ML estimates for possibly hypothetical materials:

When BL CoOCl is calculated with ML-r2SCAN+rVV10 (remark: this method failed a lab check), the energy per unit area required to separate the layers is 0.244 J/m2.
When BL La3Se4 is calculated with ML-r2SCAN+rVV10 (remark: this method failed a lab check), the energy per unit area required to separate the layers is 0.295 J/m2.